Estimates, from a fitted model

Columns: ML-estimated energy gap [eV]; ML-estimated enthalpy of formation [eV/atom]; ML-estimated Debye temperature [K]; ML-estimated atomic volume [Å³]; ML-estimated melting temperature [K]
LiWSe₂: 1.02 -0.8 268 17.8 1477
Au₀.₀₅Ag₀.₉₅P₂: 1.28 -0.07 282 19.0 1020
Cd0.04Te0.1In0.9As0.96: 0.58 -0.27 229 28 1100
Na₅P(S₂Cl)₂: 3.62 -1.3 270 22 871
KLi2Sb: 1.49 -0.64 271 26 1066
AgGa0.6In0.4Te2 (I-42d): 1.14 -0.31 170 31 999
V0.99P0.01O2: 0.58 -2.5 602 10.2 1707
CeAs₀.₂P₀.₈O₄: 3.93 -3.2 470 12.8 1827